Machine-learning estimates for real and hypothetical materials:

Crystal & Theory & Remark & Effective workfunction Φ$_{eff}$ [eV] \\
\hline
a-ZrO$_2$/crystalline IrMo interface & ML-r²SCAN & a learned potential made the glass; this method failed a lab check & 4.37 \\
a-Al$_2$O$_3$/crystalline ScWN$_2$ interface, with 2 interfacial O atoms per nm² & ML-r²SCAN & a learned potential made the glass; this method failed a lab check & 4.10 \\
crystalline TiVN2 on amorphous SiO2 & ML-r²SCAN & a learned potential made the glass; this method failed a lab check & 3.71 \\
a-ZrO$_2$/VGa interface & ML-r²SCAN & a learned potential made the glass; this method failed a lab check & 4.07 \\